Estimated by a model fitted to DFT

- film of Ti(0001) on S-terminated 211 MAX-type Ti2SC(0001): surrogate r2SCAN+rVV10 (remark: this method has passed no lab check, and failed one on pairs that react) work of separation 3.84 J/m²
- P-3m1 La2O2S(01-11) on Cmcm AgCuS(010): surrogate r2SCAN+rVV10 work of separation 0.76 J/m²
- AlB2(0001) [P6/mmm]/NbP(101) [I4_1md] interface: surrogate r2SCAN+rVV10 work of separation 3.01 J/m²
- MoO2(100) [P4_2/mnm]/WC(10-10) [P-6m2] interface: surrogate r2SCAN+rVV10 work of separation 1.73 J/m²
- BaO2(110) [I4/mmm]/ThCl4(001) [I4_1/amd] interface: surrogate r2SCAN+rVV10 work of separation 0.65 J/m²
- Ti8C5(01-12) [R-3m]/ScS(100) [Fm-3m] interface: surrogate r2SCAN+rVV10 work of separation 1.42 J/m²
- Ti3InN(100) [Pm-3m]/LaAsTe(101) [Pnma] interface: surrogate r2SCAN+rVV10 (remark: this method failed a lab check: work of separation) work of separation 1.94 J/m²
- Pm-3m TiTc(100) on Fm-3m Mg2Si(110): surrogate r2SCAN+rVV10 (remark: this method failed a lab check: work of separation) work of separation 3.39 J/m²
- ThGe(100) [Fm-3m]/NbN(10-10) [P-6m2] interface: surrogate r2SCAN+rVV10 work of separation 1.89 J/m²
- YSb(100) [Fm-3m]/BaSnO3(100) [Pm-3m] interface: surrogate r2SCAN+rVV10 (remark: this method failed a lab check: work of separation) work of separation 1.5 J/m²
- Pt2Si(112) [I4/mmm]/Bi2MoO6(100) [Pca2_1] interface: surrogate r2SCAN+rVV10 (remark: this method failed a lab check: work of separation) work of separation 0.96 J/m²
- P4/mmm CuAu(001) on P-3m1 Ge2As2Te5(0001): surrogate r2SCAN+rVV10 (remark: this method failed a lab check: work of separation) work of separation 1.5 J/m²